Surrogate-model predictions for possibly hypothetical materials (not calculations)

Formula, Functional, γ_int [J m-2]
"Sc5Si3/Si(111) Schottky contact, with Ge segregation", ML-DFT-r2SCAN, 0.6
ScNi2 on AlGaN2(10-10), ML-DFT-r2SCAN, 0.5
V on H-terminated diamond(111), ML-DFT-r2SCAN, 1.6
ZrRu/O-terminated diamond(001) Schottky contact, ML-DFT-r2SCAN, -5.1